Task: estimate the ML-DFT-r2SCAN result for a Be4B contact to AlP(110).
Answer: interface energy E_int 1.56 J m-2

Task: estimate the ML-r2SCAN+U result for the (110) Fe2Mo3O8 surface (Cmc21).
Answer: surface formation energy 1.13 J m-2

Q: What does ML-r2SCAN+rVV10 give for Sr3Ge2Se4 (C2/c)?
A: The direction-averaged phonon thermal conductivity of the isotopically pure crystal at 300 K from the Boltzmann transport equation with r2SCAN is 1.84 W/(m K).

Task: estimate the ML-r2SCAN+rVV10 result for amorphous W0.88Mg0.07Si0.05O2.81 (remark: a learned potential made the glass).
Answer: modulus of elasticity in tension 39.2 GPa

Task: estimate the ML-DFT-HSE06 result for AcCe3Gd2H6I4Br8 (P-6m2).
Answer: predicted energy gap 3.39 eV

Task: estimate the ML-DFT-r2SCAN result for the (001) BaAgCuSiSe4 surface (I-4).
Answer: surface formation energy 0.34 J m-2

Q: What does ML-DFT-r2SCAN give for an Au5Sn contact to H-terminated diamond(111)?
A: The interface energy E_int is -0.70 J m-2.

Q: What does ML-HSE06+D3 give for RbTaSc2O6 (Pmn21)?
A: The predicted energy gap is 5.32 eV.

Q: What does ML-DFT-r2SCAN give for the (110) NdIr29Pd3 surface (I4/mmm)?
A: The work function Φ is 4.92 eV.

Task: estimate the ML-DFT-r2SCAN result for Sm4NbV3O16 (I41/a).
Answer: ε_inf 4.62

Q: What does ML-DFT-r2SCAN give for Ca2Au3GaAl4 (P-4m2)?
A: The modulus of rigidity is 29.1 GPa.

Q: What does ML-DFT-r2SCAN give for Pd4Cu2Hg2Sb (Cmmm)?
A: The compression modulus is 127 GPa.

Task: estimate the ML-r2SCAN+rVV10 with HSE06 band edges result for a film of Fe(110) on ZrO2-terminated cubic perovskite-type BaZrO3(001).
Answer: electron injection barrier 1.34 eV

Q: What does ML-r2SCAN+rVV10 with HSE06 band edges give for monolayer PdSe2 on Mg(0001) (remark: this method failed a lab check)?
A: The electron injection barrier is 0.91 eV.

Task: estimate the ML-DFT-r2SCAN result for Sc11Si10 (I4/mmm).
Answer: modulus of rigidity 65 GPa

Q: What does ML-r2SCAN+rVV10 give for P21/m ZrS3(001) on P63/mmc BN(0001) (remark: this method failed a lab check)?
A: The work of separation per unit area is 0.31 J m-2.